ML estimates for known or invented materials (not calculations)

[ML-r²SCAN with hybrid band edges] amorphous GeBaO3 on 4H-SiC (remark: a learned potential made the glass; this method failed a lab check): electron injection barrier = 0.30 eV
[ML-r²SCAN+rVV10] trigonal Cs₃RbSe₄ [P3m1]: m_e* = 0.53 mₑ
[ML-r2SCAN] Ru7WO16 [Immm] (remark: without LO-TO splitting): highest phonon wavenumber at q = 0 (without LO–TO splitting) = 742 cm^-1
[ML-r²SCAN+rVV10] Ni(111) on ZnO(11−20) (wurtzite structure) (remark: this method failed a lab check): interface separation energy = 1.72 J/m^2
[ML-r²SCAN+rVV10] Zn(0001)–Mg-terminated MgB₂(0001) (aluminium diboride type) interface (remark: this method failed a lab check): interface separation energy = 1.74 J/m^2
[ML-r²SCAN+rVV10] orthorhombic C₁₀H₄O₉Ca₂ [Pnc2]: ΔH_f = -1.18 eV per atom
[ML-r²SCAN+rVV10 with HSE06 band edges] single-layer SnO/Zn(0001) (remark: this method failed a lab check): φ_Bn = 1.63 eV
[ML-r²SCAN+rVV10] B₀.₈₈Ti₀.₁₂O₀.₈₈N₀.₄₅₃ glass (remark: a learned potential made the glass): formation energy per atom = -2.00 eV per atom
[ML-r2SCAN] orthorhombic La₄ZnSi₃ [Pmm2]: B_0 = 61 GPa
[ML-r²SCAN+rVV10] hexagonal C [P6₃/mmc], isolated Ru impurity: solution energy relative to the elemental solute = 5.32 eV
[ML-r²SCAN, without spin-orbit coupling, over all directions] rhombohedral Ra₃Mo₂O₉ [R3̄c]: m_e* = 5.0 mₑ
[ML-r²SCAN with HSE06's shift] 63.9SiO₂·29.3Al₂O₃·6.8Ta₂O₅ glass (remark: a learned potential made the glass; this method failed a lab check): predicted optical band gap (Tauc) = 5.55 eV